Surrogate-model predictions

With ML-predicted r²SCAN+rVV10, we obtain for a film of PbFCl-type NdOCl(001) on orthorhombic Sb$_{2}$Se$_{3}$(101) a work of separation of 0.27 J/m².